| Crystal | Symmetry | System | Functional | Lattice thermal conductivity κL for 100 nm grains [W m-1 K-1] |
|---|---|---|---|---|
| Sr2FeNbO6 (strontium iron niobate) | P2_1/c, #14 | at 300 K | ML-r2SCAN+U | 2.69 |
| CuYAl4Se8 | R3m, #160 | at 300 K | ML-r2SCAN | 1.56 |